tetragonal Mn2SnO4 (manganese orthostannate) (P4_122, #91), Mn vacancy diffusion, ion charge: 2, path: the easiest; ML-HSE06 on a learned potential's paths; diffusion energy barrier: 0.67 eV
Ti3In6Ni5O20 (C2/c), Ni migration by the interstitial mechanism, charge: 2, path: the easiest; ML-r2SCAN+rVV10 on a learned potential's paths; diffusion energy barrier: 1.32 eV
tetragonal Mg2MnO4 (I4_1/acd, #142), Mg vacancy diffusion, ion charge: 2, path: the easiest; ML-HSE06 on a learned potential's paths; diffusion energy barrier: 0.83 eV
Sb4S3 (R-3m), Sb migration by the vacancy mechanism, path: the easiest; ML-r2SCAN+rVV10 on a learned potential's paths; diffusion energy barrier: 0.89 eV
GeMg3Se4 (P-43m), Se migration by the interstitial mechanism, path: the easiest; ML-HSE06 on a learned potential's paths; diffusion energy barrier: 0.60 eV
orthorhombic La2Te3 (lanthanum(III) telluride) (Fddd, #70), Te vacancy diffusion, ion charge: -2, path: the easiest; ML-r2SCAN on a learned potential's paths; diffusion energy barrier: 1.47 eV
cubic InN (indium nitride) (F-43m, #216), N vacancy diffusion, ion charge: -3, path: the easiest; ML-r2SCAN on a learned potential's paths; diffusion energy barrier: 2.04 eV
monoclinic CsThSe2F (P2_1/m, #11), F interstitial migration, ion charge: -1, path: the easiest; ML-r2SCAN+rVV10 on a learned potential's paths; diffusion energy barrier: 0.53 eV
Sn2GeO6 (Pbcn), O migration by the vacancy mechanism, charge: -2, path: the easiest; ML-r2SCAN on a learned potential's paths; diffusion energy barrier: 1.27 eV
cubic Al4SbAs3 (P-43m, #215), Al interstitial migration, ion charge: 3, path: the easiest; ML-HSE06 on a learned potential's paths; diffusion energy barrier: 0.87 eV
Ba3CaTi4O12 (I4mm), O migration by the vacancy mechanism, charge: -2, path: the easiest; ML-HSE06 on a learned potential's paths; diffusion energy barrier: 0.51 eV
monoclinic K4CdAsP (P2_1/m, #11), As interstitial migration, ion charge: 3, path: the easiest; ML-r2SCAN on a learned potential's paths; diffusion energy barrier: 0.50 eV
orthorhombic MgZn2SeO6 (Pca2_1, #29), Mg vacancy diffusion, ion charge: 2, path: the easiest; ML-r2SCAN on a learned potential's paths; diffusion energy barrier: 1.57 eV
cubic InSb (indium antimonide) (F-43m, #216), Sb interstitial migration, path: the easiest; ML-r2SCAN+rVV10 on a learned potential's paths; diffusion energy barrier: 0.28 eV
HfZr7N8 (Fm-3m), N migration by the vacancy mechanism, path: the easiest; ML-r2SCAN on a learned potential's paths; diffusion energy barrier: 3.05 eV
cubic HgZn7Se8 (F-43m, #216), Zn interstitial migration, ion charge: 2, path: the easiest; ML-r2SCAN+rVV10 on a learned potential's paths; diffusion energy barrier: 0.71 eV
tetragonal Sr3TcO5 (I4/mcm, #140), Sr vacancy diffusion, ion charge: 2, path: the easiest; ML-HSE06 on a learned potential's paths; diffusion energy barrier: 1.08 eV
tetragonal SrMoO4 (strontium molybdate) (I4_1/a, #88), Sr vacancy diffusion, ion charge: 2, path: the easiest; ML-r2SCAN on a learned potential's paths; diffusion energy barrier: 1.91 eV
trigonal Ni2N (dinickel nitride) (P-3m1, #164), Ni vacancy diffusion, path: the easiest; ML-r2SCAN on a learned potential's paths; diffusion energy barrier: 0.97 eV
trigonal BaSrSiO4 (P-3m1, #164), Ba vacancy diffusion, ion charge: 2, path: the easiest; ML-r2SCAN on a learned potential's paths; diffusion energy barrier: 1.76 eV
FeAl2O4 (Pnma), O migration by the vacancy mechanism, charge: -2, path: the easiest; ML-HSE06 on a learned potential's paths; diffusion energy barrier: 0.96 eV
monoclinic Cs2SrNb2O7 (C2/m, #12), Nb vacancy diffusion, ion charge: 2, path: the easiest; ML-HSE06 on a learned potential's paths; diffusion energy barrier: 2.03 eV
rhombohedral Li2SbVO6 (R3, #146), Li vacancy diffusion, ion charge: 1, path: the easiest; ML-r2SCAN on a learned potential's paths; diffusion energy barrier: 1.07 eV
tetragonal MgWSiN4 (I-4, #82), Mg interstitial migration, ion charge: 3, path: the easiest; ML-r2SCAN on a learned potential's paths; diffusion energy barrier: 1.13 eV
tetragonal CaMgB12 (P4/mmm, #123), Ca vacancy diffusion, path: the easiest; ML-r2SCAN on a learned potential's paths; diffusion energy barrier: 2.52 eV
rhombohedral NiF2 (nickel fluoride) (R-3m, #166), Ni vacancy diffusion, ion charge: 2, path: the easiest; ML-HSE06 on a learned potential's paths; diffusion energy barrier: 1.21 eV
Ac2S3 (C2/m), S migration by the vacancy mechanism, charge: -2, path: the easiest; ML-HSE06 on a learned potential's paths; diffusion energy barrier: 0.96 eV
tetragonal NbTiN2 (P4/mmm, #123), N vacancy diffusion, path: the easiest; ML-r2SCAN on a learned potential's paths; diffusion energy barrier: 2.26 eV
Ba2SnBi2 (Immm), Bi migration by the interstitial mechanism, path: the easiest; ML-r2SCAN+rVV10 on a learned potential's paths; diffusion energy barrier: 0.25 eV
orthorhombic Sc2MoO6 (Cmce, #64), Sc interstitial migration, ion charge: 3, path: the easiest; ML-HSE06 on a learned potential's paths; diffusion energy barrier: 1.24 eV
hexagonal Ti3Ir (P6_3/mmc, #194), Ti interstitial migration, path: the easiest; ML-r2SCAN on a learned potential's paths; diffusion energy barrier: 0.39 eV
Nd2Se3 (Pnma), Se migration by the vacancy mechanism, charge: 2, path: the easiest; ML-HSE06 on a learned potential's paths; diffusion energy barrier: 0.94 eV